Estimates, from a fitted model

For each compound: ML-estimated volume per atom [Å³/atom]; ML-estimated linear thermal expansion coefficient [10⁻⁶/K]; ML-estimated Debye temperature [K]
Na2Si3La2: 25 16.4 305
ZnSb2: 30 9.5 233
Ba4C6H6Br5NO2: 19.0 23.8 187
Ba2NiGe2O7: 16.1 10.6 362
NbYb2Rh: 22 12.8 171
O8Tb5Tl: 15.2 9.7 349
Mg9Sb4S15 (R3m, #160): 21 12.9 323
Nb0.75Ta0.25FeSi: 13.6 9.1 444
Fe2H13C6NO11F2: 10.1 20.1 361
LiTiTbO4: 11.7 11.3 505
C14H18Cl2N2Pt: 10.6 29.9 241
Cu5H8C2Br4N2O4: 14.0 22.2 208
K2BaNaFe2F11: 15.0 20.2 317
SrEr2Te4: 33 12.9 183
LaPdGa2: 21 14.3 263
Cs10MnB3P7: 35 27.7 133